1. Sc$_{17}$O$_{24}$ [I$\bar{4}$, no. 82], (101)-oriented surface: ML-RPBE nitrogen adsorption energy calculated with the RPBE functional -1.40 eV
2. Dy5GaGe2 [I4/mcm], (001) surface: ML-RPBE RPBE E$_{ad}$(CO) -2.53 eV
3. Sr$_4$ZnO$_5$ [P2$_1$, no. 4], (001)-oriented surface: ML-RPBE oxygen adsorption energy calculated with the RPBE functional 2.13 eV
4. CaZr$_2$Pd$_3$ [P4/mmm, no. 123], (110)-oriented surface: an ML model of the study of adsorption in HSE06+D4 (starting from r2SCAN's structures) energy of adsorption of hydrogen from D4-corrected HSE06 -0.94 eV
5. Ni4CuTe8 [P-3m1], (11-20) surface: ML-RPBE hydrogen adsorption energy calculated with the RPBE functional 0.25 eV
6. TcIr$_8$ [I4/mmm, no. 139], (105)-oriented surface: ML-DFT (r2SCAN) r²SCAN ΔE$_{ads}$(S) -2.55 eV
7. Sr3VSb3 [Cmme], (010) surface: ML-DFT (r2SCAN) r2SCAN-calculated adsorption energy E$_{ads}$ for H$_2$O -0.80 eV
8. InPdGe [Pnma, no. 62], (210)-oriented surface: ML-DFT (r2SCAN) r2SCAN-calculated adsorption energy E$_{ads}$ for H$_2$O -0.46 eV
9. LiAl$_3$As$_2$Te$_2$ [P$\bar{4}$m2, no. 115], (201)-oriented surface: an ML model of the study of adsorption in HSE06+D4 (starting from r2SCAN's structures) energy of adsorption of sulfur from D4-corrected HSE06 -0.45 eV
10. Al$_9$B$_9$Mo$_4$As$_{13}$P$_{13}$ [R3m, no. 160], (01$\bar{1}$2)-oriented surface: ML-RPBE hydrogen adsorption energy calculated with the RPBE functional -0.38 eV
11. Sc$_2$Zn$_3$Ga$_2$ [C2/m, no. 12], (021)-oriented surface: ML-RPBE carbon adsorption energy calculated with the RPBE functional 2.12 eV
12. ErCoIn5 [P4/mmm], (103) surface: ML-DFT (r2SCAN) r²SCAN ΔE$_{ads}$(H) -0.44 eV
13. Pt$_2$HfSn [I4/mmm, no. 139], (112)-oriented surface: an ML model of the study of adsorption in HSE06 (starting from r2SCAN's structures) HSE06-calculated chlorine adsorption energy ΔE_Cl -1.64 eV
14. Be$_3$B$_6$C$_2$ [R$\bar{3}$c, no. 167], (10$\bar{1}$4)-oriented surface: an ML model of the study of adsorption in HSE06 (starting from r2SCAN's structures) CO adsorption energy (HSE06) -1.27 eV
15. FeCo$_2$B$_3$ [Cmcm, no. 63], (100)-oriented surface: an ML model of the study of adsorption in HSE06 (starting from r2SCAN's structures) HSE06-calculated hydrogen adsorption energy ΔE_H -0.61 eV
16. CeNi$_2$Zn$_3$ [Pbcm, no. 57], (101)-oriented surface: ML-RPBE RPBE E$_{ad}$(CO) -1.44 eV
17. Cs$_3$GaS$_3$ [C2/m, no. 12], (11$\bar{1}$)-oriented surface: ML-RPBE hydrogen adsorption energy calculated with the RPBE functional 1.21 eV
18. DyAlF$_6$ [R$\bar{3}$, no. 148], (01$\bar{1}$2)-oriented surface: ML-RPBE hydrogen adsorption energy calculated with the RPBE functional 1.46 eV
19. ZrSn$_2$Ga$_4$ [I4/mmm, no. 139], (110)-oriented surface: an ML model of the study of adsorption in HSE06 (starting from r2SCAN's structures) HSE06-calculated hydrogen adsorption energy ΔE_H -0.14 eV
20. Hf$_3$Sc$_4$NbC$_3$N$_5$ [P2$_1$/m, no. 11], (001)-oriented surface: ML-DFT (r2SCAN) r²SCAN ΔE$_{ads}$(H) 0.03 eV
21. La$_2$SrO [P4/nmm, no. 129], (001)-oriented surface: an ML model of the study of adsorption in HSE06 (starting from r2SCAN's structures) NH$_3$ adsorption energy (HSE06) -0.68 eV
22. BeCaSi2P4 [I-4], (211) surface: ML-DFT (r2SCAN) r²SCAN ΔE$_{ads}$(N) -0.52 eV
23. Y4FeTi3 [P4/mmm], (001) surface: ML-RPBE RPBE E$_{ad}$(CH$_3$) 0.17 eV
24. LiPt4Al3 [I4/mmm], (001) surface: an ML model of the study of adsorption in HSE06+D4 (starting from r2SCAN's structures) energy of adsorption of sulfur from D4-corrected HSE06 -1.46 eV